Output of a DFT surrogate for real and hypothetical materials (not simulated directly).

orthorhombic Na15Ca7Zn2GeN4 (Pbam) | ML-r²SCAN+rVV10 | ħω of the lowest plasmon 6 eV